Surrogate-model predictions

{"compound": "monoclinic ZrO2", "space_group": "P21/c", "system": "Li in place of one Zr atom paired with a Cu atom at an interstitial site", "method": "surrogate HSE06", "binding energy (positive if they attract) (Li_Zr(-3) + Cu_i(+1) → Li_Zr–Cu_i(-2)) [eV]": 1.66}
{"compound": "wurtzite GaN", "system": "Nb on Ga's site next to O on N's site", "method": "ML-estimated HSE06", "binding energy (positive if they attract) (Fermi level at the conduction band's bottom) [eV]": 0.29}
{"compound": "3C-SiC", "space_group": "F-43m", "system": "complex of Zn substituting for C and Cl at a site normally held by C at nearest-neighbour separation", "method": "surrogate HSE06", "neutral binding energy [eV]": 3.43}
{"compound": "alpha-Al2O3", "space_group": "R-3c", "system": "nearest-neighbor pair of Sc replacing an Al atom and substitutional La on the Al sublattice", "method": "estimated HSE06", "binding energy when E_F lies at the valence band's top [eV]": 0.13}